Surrogate-model predictions

P63/mcm Hf5Al3N(10-10) on P-4m2 InGaP2(112) [zincblende (110)] by ML-predicted r²SCAN+rVV10 (remark: this method failed a lab check: work of separation) -> work of separation 2.28 J m-2
YSi2(10-11) [P6/mmm] grown on Ni2Si(100) [Pnma] by ML-predicted r²SCAN+rVV10 -> work of separation 3.01 J m-2
TiAl(101) on SnO(001) (litharge structure) by ML-predicted r²SCAN+rVV10 (remark: this method failed a lab check: a work of adhesion's change between two substrates) -> work of separation 1.04 J m-2
P-4m2 Si3Ge(110) [diamond structure (100)] on Fddd Ag2SO4(111) by ML-predicted r²SCAN+rVV10 -> work of separation 1.38 J m-2
Nb3Se4(11-20) [P6_3/m] grown on TbZn(100) [Pm-3m] by ML-predicted r²SCAN+rVV10 -> work of separation 2.26 J m-2
TiH2(101) [I4/mmm] grown on LiZn(100) [Fd-3m] by ML-predicted r²SCAN+rVV10 -> work of separation 1.38 J m-2
F-43m ZnS(100) on I4/mcm Ba3SiO5(001) by ML-predicted r²SCAN+rVV10 -> work of separation 1.2 J m-2
Ca(111)/tetragonal zirconia-type HfO2(101) by ML-predicted r²SCAN+rVV10 (remark: this method failed a lab check: a work of adhesion's change between two substrates) -> work of separation 1.06 J m-2
Cd(0001)/HfN(110) by ML-predicted r²SCAN+rVV10 (remark: this method has passed no lab check, and failed one on pairs that react) -> work of separation 2.12 J m-2
Fe(110) [Im-3m] grown on Ca2Ge(100) [Pnma] by ML-predicted r²SCAN+rVV10 (remark: this method failed a lab check: work of separation) -> work of separation 1.2 J m-2
InTe(100) [Fm-3m] grown on LaMg3(100) [Fm-3m] by ML-predicted r²SCAN+rVV10 -> work of separation 1.61 J m-2
HfB2(0001) [P6/mmm] grown on ThRh3(100) [Pm-3m] by ML-predicted r²SCAN+rVV10 -> work of separation 6.12 J m-2